Properties predicted by machine learning for real and hypothetical materials (not simulated directly)

Within ML-r²SCAN+D4, the (110) facet of Ga5FeY [No. 123] is found to have a work function of 4.0 eV.
The (100) facet of Ir4KSb12 [No. 204] was studied in ML-r²SCAN+rVV10, where its work function equals 4.5 eV.